Machine-learning estimates, not calculations

theta-Al2O3, substitutional Sn on the Al site directly beside In substituting for Al by estimated HSE06 => neutral complex dissociation energy 0.04 eV
HfZrO4 (Pc), Mn_i defect next to a single Mg atom replacing Hf, an ordered alloy by ML-HSE06 => neutral-state association energy 5.9 eV
beta-Si3N4, I on N's site next to Mg on Si's site by ML-predicted HSE06 => neutral binding energy 8.14 eV
wurtzite ZnO (P63mc), Ag replacing a Zn atom paired with Lu on the Zn site by surrogate HSE06 => binding energy (positive if they attract) (Fermi level at the conduction band's bottom) 0.55 eV
alpha-BeO, nearest-neighbor pair of Li on the Be site and C substituting for Be by estimated HSE06 => binding energy of the -1 complex 0.46 eV
rutile GeO2, 1NN complex of the Ag_Ge substitutional defect with Ga at a site normally held by Ge by ML-HSE06 => equilibrium binding energy at the conduction band's bottom -1.12 eV
monoclinic HfO2, In replacing a Hf atom next to an Y_Hf substitution by ML-predicted HSE06 => equilibrium binding energy at mid-gap -0.15 eV
wurtzite AlN, extra Na atom between lattice sites adjacent to substitutional Zr on the Al site by ML-HSE06 => stabilization energy of the pair in Zr_Al(0) + Na_i(+1) → Zr_Al–Na_i(+1) 0.37 eV
beta-Ga2O3, Ta substituting for Ga beside Al in place of one Ga atom by surrogate HSE06 => E_B (neutral) 0.02 eV
cubic CdTe, single Ca atom replacing Cd and interstitial Cu side by side by ML-HSE06 => binding energy (positive if they attract) (Ca_Cd(0) + Cu_i(+1) → Ca_Cd–Cu_i(+1)) 0.12 eV
C (Fd-3m), 1NN complex of the Te-on-C substitution with one Cu atom in an interstitial position by ML-predicted HSE06 => binding energy for Te_C(+2) + Cu_i(+1) → Te_C–Cu_i(+3) -2.01 eV
wurtzite GaN, nearest-neighbor pair of a Ga_i interstitial and Be in place of one Ga atom by ML-predicted HSE06 => energy released by the reaction Be_Ga(-1) + Ga_i(+1) → Be_Ga–Ga_i(0) 2.3 eV
zinc-blende ZnS (F-43m), Na atom at an interstitial site beside a K atom at an interstitial site by ML-predicted HSE06 => pair binding energy at total charge +2 -0.29 eV
monoclinic ZrO2, nearest-neighbour configuration of Ta occupying one Zr site and Sb occupying one Zr site by ML-predicted HSE06 => binding energy, neutral complex from neutral partners 1.58 eV
bixbyite Y2O3, substitutional Ga on the Y sublattice next to substitutional Y on the O sublattice by ML-predicted HSE06 => fixed-charge binding energy for Ga_Y(0) + Y_O(+5) → Ga_Y–Y_O(+5) 2.08 eV
ZnTe (F-43m), Nb_Zn-Sc_Zn complex by ML-estimated HSE06 => binding energy, neutral complex from neutral partners 0.73 eV
bixbyite In2O3, one Zn atom in place of a host In atom next to N at an interstitial site by ML-HSE06 => binding energy with the Fermi level at the conduction band's bottom 0.21 eV
tetragonal SrTiO3, Ag on the Ti sublattice next to one N atom in place of a host O atom by ML-HSE06 => binding energy for E_F pinned at the conduction band's bottom -0.27 eV
rhombohedral perovskite LaAlO3, C_La-O_i complex by ML-estimated HSE06 => binding energy (positive if they attract) (between neutral defects) 2.06 eV
zinc-blende InP (F-43m), one Cl atom in place of a host P atom immediately neighbouring Sc substituting for In by ML-HSE06 => pair binding energy (Cl_P(0) + Sc_In(0) → Cl_P–Sc_In(0)) 0.32 eV
zinc-blende SiGe, Al_Ge-B_Si complex, an ordered alloy by estimated HSE06 => binding energy (positive if they attract) (Al_Ge(-1) + B_Si(-1) + 2 h⁺ → Al_Ge–B_Si(0)) -0.1 eV
α-Ge, Mn on Ge's site next to Zn on Ge's site by estimated HSE06 => binding energy (attraction positive) for Mn_Ge(+1) + Zn_Ge(-2) → Mn_Ge–Zn_Ge(-1) 0.91 eV
2H-MoS2 (P63/mmc), H_i interstitial beside B at a Mo site by ML-HSE06 => pair binding energy at total charge -1 1.94 eV
bulk 2H-WS2, Ge on the W site paired with a vacant S site by ML-HSE06 => fixed-charge binding energy for Ge_W(-1) + v_S(0) → Ge_W–v_S(-1) 0.66 eV